Estimated by a model fitted to DFT

InP (F-43m), Te migration by the vacancy mechanism, zinc-blende, on P's site, paired with a vacancy of P, charge -2 / surrogate r²SCAN / migration barrier 2.72 eV
bixbyite indium oxide, Mo_In–Al_In / estimated HSE06 / binding energy (positive if they attract) (Al_In(0) + Mo_In(+3) → Al_In–Mo_In(+3)) 0.2 eV